Rough figures, taken from calculations and perturbed at random

monoclinic HfO2, Li interstitial beside Lu replacing a Hf atom
functional: approximate HSE06
remark: some electrons of Lu_Hf–Li_i(-2) may be the host's own; some electrons of Li_i(-1) may be the host's own
energy gain upon Lu_Hf(-1) + Li_i(-1) → Lu_Hf–Li_i(-2): 0.5 eV

β-Ga2O3 (C2/m), substitutional Zn on the Ga site immediately neighbouring the Zn-on-Ga substitution
functional: approximate HSE06
remark: the host may rearrange around Zn_Ga–Zn_Ga(+1)
position of the +1/0 level above the VBM: 0.43 eV